Zr (P6/mmm, no. 191), dilute Se solute by ML-r2SCAN → enthalpy of solution from the pure element -1.3 eV
Cu (Fm-3m), dilute Sc solute by ML-r2SCAN → enthalpy of solution from the pure element 0.0 eV
Mn (P4₁32, no. 213), dilute Ir solute by ML-r2SCAN → enthalpy of solution from the pure element -1.1 eV
Hf (P6₃/mmc, no. 194), dilute Cu solute by ML-r2SCAN → enthalpy of solution from the pure element 0.7 eV